* Gd2Ru3Ga5 (Ibam): ML-r2SCAN meta-GGA bulk modulus 130 GPa
* Ca3Nb4Cu10O22 (Pmmn): ML-r2SCAN+U bulk modulus 130 GPa
* BaSrZrO4 (P-1): ML-r2SCAN meta-GGA bulk modulus 105 GPa
* Sb4LuTcSe2 (P2/m): ML-r2SCAN+rVV10 bulk modulus 69 GPa